1. BaCa<sub>2</sub>Zn intermetallic (#139), (101) surface plane: ML-RPBE RPBE adsorption energy of H -0.52 eV
2. ScAl<sub>16</sub>N<sub>17</sub> (scandium aluminum nitride) (#36): ML-r²SCAN predicted VBM–CBM gap 4.61 eV
3. Sr3CaP2N6 (P-3m1): ML-r²SCAN hole effective mass 0.95 m_0
4. Sr<sub>3</sub>Co intermetallic (#63), (010) surface plane: ML-r2SCAN+rVV10 work function Φ 2.67 eV
5. Ca<sub>2</sub>TiO<sub>4</sub> (calcium titanium oxide) (#62), Sc replacing Ca (Sc<sub>Ca</sub>): ML-r2SCAN with HSE06 band edges (remark: further charges may be stable) ε(+/0) − E<sub>v</sub> 4.78 eV
6. InN(10-10) deposited on As(0001), coincidence cell 2: ML-r2SCAN+rVV10 (remark: this method failed a lab check) work of separation 1.06 J/m^2
7. La2ZnPtO6 (P21/c), Pt on Zn's site: ML-DD-RSH-CAM (remark: further charges may be stable) ε(0/−) − E<sub>v</sub> 3.65 eV
8. Sc<sub>5</sub>P<sub>4</sub>Se (#87), (231) surface plane: ML-r2SCAN+D4 work function Φ 3.78 eV
9. Rb<sub>5</sub>SiAs<sub>3</sub> (#62), (112) surface plane: ML-r²SCAN surface energy γ 0.26 J/m^2
10. film of HfGe on Ga<sub>2</sub>AsSb(001): ML-r²SCAN areal energy density of the interface 0.71 J/m^2
11. TiAlLaBaO<sub>6</sub> (#4): ML-r²SCAN rigidity modulus 101 GPa
12. KNa<sub>2</sub>B<sub>3</sub>H<sub>14</sub>C<sub>2</sub>N<sub>4</sub> (#139), antisite N on the K sublattice (N<sub>K</sub>): ML-r2SCAN with HSE06 band edges (remark: further charges may be stable) ε(0/−) − E<sub>v</sub> 4.30 eV
13. Zn2(AsO4)(OH)·2H2O (P21/c): ML-r2SCAN+rVV10 hole effective mass 6.2 m_0
14. ThSe<sub>2</sub>(001) deposited on CdZnTe<sub>2</sub>(100) [zincblende (110)]: ML-r2SCAN+rVV10 (remark: this method failed a lab check) work of separation 0.50 J/m^2
15. BaHf<sub>2</sub>O<sub>5</sub> (barium hafnium oxide) (#12), Cs replacing Ba (Cs<sub>Ba</sub>): ML-DD-RSH-CAM (remark: further charges may be stable) ε(0/−) − E<sub>v</sub> 1.95 eV
16. Ca<sub>33</sub>As<sub>8</sub>P<sub>4</sub>Se<sub>15</sub> (#4): ML-r²SCAN static k value 15.6
17. Sc5Ru3 (P63/mcm), (0001) surface: ML-r²SCAN work function Φ 3.03 eV
18. RuRhSn<sub>4</sub> intermetallic (#140): ML-r²SCAN rigidity modulus 53 GPa
19. Pd<sub>4</sub>CuAs<sub>2</sub> (palladium copper arsenide) (#123), neutral As monovacancy (V<sub>As</sub>), As-rich: ML-r²SCAN E<sub>f</sub> 1.27 eV
20. Mn<sub>4</sub>RuO<sub>10</sub> (manganese ruthenium oxide) (#61): ML-r2SCAN+U rigidity modulus 113 GPa
21. Nd<sub>3</sub>Cu<sub>6</sub>Ni<sub>10</sub>Ge<sub>10</sub> (neodymium copper nickel germanide) (#160), (10-11) surface plane: ML-r²SCAN F adsorption energy (r2SCAN) -1.65 eV
22. Ru(10-10) on top of BaZnF<sub>4</sub>(010): ML-r2SCAN+rVV10 with HSE06 band edges (remark: this method failed a lab check) φ<sub>Bn</sub> 1.60 eV
23. Sr3RhC3N7 (Amm2), (001) surface: ML-r²SCAN surface energy γ 0.67 J/m^2
24. Cs<sub>2</sub>Tl<sub>3</sub>NpO<sub>6</sub> (cesium thallium neptunium oxide) (#12): ML-r²SCAN predicted VBM–CBM gap 1.22 eV
25. Al4In5Sb6P3 (P1), (100) surface, from the bulk band edges: ML-HSE valence band maximum below the vacuum level 5.11 eV
26. MoSi2P4 (R3m): ML-r²SCAN K<sub>0</sub> 39.1 GPa
27. Pb<sub>31</sub>FeSe<sub>32</sub> (lead iron selenide) (#221), (210) surface plane: ML-r2SCAN+rVV10 valence band maximum below the vacuum level 4.47 eV
28. BeZn<sub>3</sub>Se<sub>4</sub> (beryllium zinc selenide) (#31), Se interstitial (Se<sub>i</sub>): ML-r2SCAN+rVV10 with HSE06 band edges (remark: further charges may be stable) ε(+/0) − E<sub>v</sub> 0.42 eV
29. HfTi6N7 (P1), (101) surface: ML-r²SCAN surface energy γ 1.57 J/m^2
30. amorphous Zn65W15Sn12S8 oxide: ML-r2SCAN+rVV10 (remark: a learned potential made the glass) energy of formation -1.84 eV/atom
31. Ca<sub>2</sub>LaNbO<sub>6</sub> (calcium lanthanum niobium oxide) (#14): ML-r²SCAN (remark: without LO-TO splitting) top zone-centre optical mode 750 1/cm
32. Co(0001) on LaOBr(001) (matlockite structure): ML-r2SCAN+rVV10 with HSE06 band edges φ<sub>Bn</sub> 1.42 eV